Rough figures, taken from calculations and perturbed at random

The N-O pair (NC–OC) in cubic diamond (carbon) was studied in approximate hybrid DFT (HSE06), where its binding energy (positive if they attract) (N_C(0) + O_C(-1) → N_C–O_C(-1)) equals 4.15 eV.
The As-H pair (As_Ge–H_i) in rutile germanium dioxide was studied in approximate hybrid DFT (HSE06), where its binding energy (positive if they attract) (Fermi level at the valence band's top) equals -0.43 eV.